The following values are all machine-learning estimates of the named functional's results, rather than calculations or measurements. Some random noise has been added.

In this work, the segregation energy (final minus initial energy as the dopant leaves the semiconductor interior for the best interface site) for one Bi atom in place of a host Ge atom located at the Ge(001)/amorphous Zr0.8Sc0.2O1.9 boundary (remark: an idealized interface; a learned potential made the glass) at the estimated r2SCAN level is 0.0 eV.
In this work, the segregation energy (negative when the best interface site is more stable than a site inside the semiconductor) for a substitutional S atom at the junction of ErSb and SiGe(110) (remark: an idealized interface) at the estimated r2SCAN level is -3.3 eV.
In estimated r2SCAN, the segregation energy associated with interstitial Cr at the boundary between Si(111) and a film of TaB2 (remark: an idealized interface) is -2.02 eV.
System: the C_Si substitutional defect in the interfacial region of Sb/Si(110) (remark: an idealized interface); functional: estimated r2SCAN; minimum segregation energy (interface minus semiconductor interior, at the most favourable site): about -0.6 eV.
At the estimated r2SCAN level, the best-site segregation energy (interface minus semiconductor interior) for P at a site normally held by Si at the Si(001) face beneath a layer of YNi (remark: an idealized interface) is about -0.78 eV.
For vanadium at an interstitial site at the Si(001) face beneath a layer of RhGe (remark: an idealized interface), the bulk-to-interface transfer energy (dopant energy at the best interface site minus that in the semiconductor) expected from estimated r2SCAN is -1.7 eV.
Entry for the Ru_i defect at the boundary between Si(001) and a film of Ti2In5 (remark: an idealized interface): estimated r2SCAN bulk-to-interface transfer energy (dopant energy at the best interface site minus that in the semiconductor) = -2.0 eV.
The segregation energy (energy change on moving the dopant from inside the semiconductor to its most stable interface site) for Mg at a site normally held by Ge located at the Ge(001)/Eu (bcc) boundary (remark: an idealized interface), according to estimated r2SCAN, is -2.0 eV.
The table lists the estimated r2SCAN segregation energy (dopant energy at the best interface site minus that inside the semiconductor) for an extra Pd atom between lattice sites at an interface site in the Sc3Si5 (AlB2 type with ordered vacancies)/SiGe(001) stack (remark: an idealized interface) as about -2.02 eV.
Checked the estimated r2SCAN segregation energy (energy change on moving the dopant from inside the semiconductor to its most stable interface site) for the Zr_i defect at the interface between HfGe2 and Si(001) (remark: an idealized interface) and got about -2.2 eV.
According to estimated r2SCAN, the best-site segregation energy (interface minus semiconductor interior) for an interface between TiNi2Ga and Si(001) containing a single Se atom replacing Si (remark: an idealized interface) equals -2.62 eV.
Q: What is the estimated r2SCAN dopant segregation energy (positive if the dopant prefers the semiconductor interior to every interface site) for the amorphous HfO2/Si3Ge(001) heterointerface hosting the In_Si substitutional defect (remark: an idealized interface; a learned potential made the glass)? A: about -0.1 eV.
The value we adopt for the estimated r2SCAN solute segregation energy (energy with the dopant at its preferred interface site less that with it in the semiconductor) of a substitutional Be atom at the Ge(111) face beneath a layer of TaSi2 (remark: an idealized interface) is -1.0 eV.
For the Ti (hcp)/Ge(110) interface with C at a site normally held by Ge (remark: an idealized interface), estimated r2SCAN gives the best-site segregation energy as -1.4 eV.
The estimated r2SCAN number for the interfacial dopant segregation energy of the ZrVSi (relaxed from COD 9008332)/Si(110) interface with N substituting for Si (remark: an idealized interface) is about -3.3 eV.
Checked the estimated r2SCAN minimum segregation energy (interface minus semiconductor interior, at the most favourable site) for Al at an interstitial site in the interfacial region of ScCu/Si(001) (remark: an idealized interface) and got -2.4 eV.
